Machine-learning estimates for materials that may not exist (not calculations):

[ML-r²SCAN+U] YCuFeO4 in P2/m (remark: without LO-TO splitting): highest Γ-point phonon frequency = 661 cm-1
[ML-r²SCAN+rVV10] RbAuBr6 in C2221 (remark: without LO-TO splitting): highest Γ-point phonon frequency = 250 cm-1
[ML-r²SCANh] MoSiN3H in R3m (remark: without LO-TO splitting): highest Γ-point phonon frequency = 2512 cm-1
[ML-r²SCAN+rVV10] Ba4Cd7Ag2SnS13 in I-4m2 (remark: without LO-TO splitting): highest Γ-point phonon frequency = 316 cm-1
[ML-r²SCAN] Sb3Se4 in C2/m (remark: without LO-TO splitting): highest Γ-point phonon frequency = 200 cm-1
[ML-r²SCAN] Zr4Ni4SbAs7 in Pmmn (remark: without LO-TO splitting): highest Γ-point phonon frequency = 278 cm-1
[ML-r²SCAN] CsSc2TaO6 in P-1 (remark: without LO-TO splitting): highest Γ-point phonon frequency = 818 cm-1
[ML-r²SCAN] AgGaS2 in I-42d (remark: without LO-TO splitting): highest Γ-point phonon frequency = 361 cm-1
[ML-r²SCAN] Ti4ON3 in R-3m (remark: without LO-TO splitting): highest Γ-point phonon frequency = 610 cm-1
[ML-r²SCAN] BaSr4Nb5O15 in P4/mmm (remark: without LO-TO splitting): highest Γ-point phonon frequency = 715 cm-1
[ML-r²SCAN+U] NiCo2F6 in Ibam (remark: without LO-TO splitting): highest Γ-point phonon frequency = 527 cm-1
[ML-r²SCAN+U+rVV10] Cs3W2F9 in P63/mmc (remark: without LO-TO splitting): highest Γ-point phonon frequency = 576 cm-1
[ML-r²SCAN] K2HTaO4·2H2O in P21/c (remark: without LO-TO splitting): highest Γ-point phonon frequency = 3571 cm-1
[ML-HSE] Ag2ZnSiSe4 in Pc (remark: without LO-TO splitting): highest Γ-point phonon frequency = 419 cm-1
[ML-r²SCAN+U] TlWF6 in P-1 (remark: without LO-TO splitting): highest Γ-point phonon frequency = 693 cm-1
[ML-r²SCAN] LiLa2OsO6 in P21/c (remark: without LO-TO splitting): highest Γ-point phonon frequency = 708 cm-1
[ML-r²SCAN+rVV10] Ca6P3N in R-3 (remark: without LO-TO splitting): highest Γ-point phonon frequency = 397 cm-1
[ML-r²SCAN+U] CaY2O4 in Pnma (remark: without LO-TO splitting): highest Γ-point phonon frequency = 647 cm-1
[ML-r²SCAN] Tm3MgAg4O8 in Pnma (remark: without LO-TO splitting): highest Γ-point phonon frequency = 623 cm-1
[ML-r²SCAN+rVV10] ScMn4NbSe6S6 in C2/m (remark: without LO-TO splitting): highest Γ-point phonon frequency = 363 cm-1
[ML-r²SCAN+rVV10] Tl3HCl4 in Pmn21 (remark: without LO-TO splitting): highest Γ-point phonon frequency = 1442 cm-1
[ML-r²SCAN] AlPtIn in Pnma (remark: without LO-TO splitting): highest Γ-point phonon frequency = 296 cm-1
[ML-r²SCANh] Ti14Zn6Ge5O44 in I-42d (remark: without LO-TO splitting): highest Γ-point phonon frequency = 843 cm-1
[ML-r²SCAN+U] Cs2FeV2O6I2 in Cmm2 (remark: without LO-TO splitting): highest Γ-point phonon frequency = 1003 cm-1